Pr2TbAs3 (P3m1)
functional: ML-r²SCAN+rVV10
remark: 4f levels left out
predicted band-gap energy: 0.0 eV

Al4AuPt3Sr2 (P-4m2)
functional: ML-r2SCAN meta-GGA
predicted band-gap energy: 0.0 eV

BiCa2At (P6_3/mmc)
functional: ML-r²SCAN+rVV10
predicted band-gap energy: 1.2 eV

PtMgSr (Pnma)
functional: ML-r2SCAN meta-GGA
predicted band-gap energy: 0.0 eV